Surrogate-model predictions for materials that may not exist (not simulated directly).

## Y₇Mg₂₀Zn₈In (space group P4/mmm, #123)
ML-r2SCAN results
heat of formation: -0.19 eV per atom

## Ba₂Sr₂In₂Cu₃Ge₈Pd₃ (space group P3m1, #156)
ML-r2SCAN results
heat of formation: -0.49 eV per atom